Estimates for ideal, clean interfaces

Crystal & Method & Remark & Work of separation [J/m²] \\
\hline
CoAl(110) bonded to CoSi(110) & ML-predicted r2SCAN+rVV10 & this method has passed no lab check, and failed one on pairs that react & 3.24 \\
P63mc Ru7B3(11-20) on P-4m2 HgCdTe2(100) [zincblende (110)] & ML-predicted r2SCAN+rVV10 & this method failed a lab check: work of separation & 2.08 \\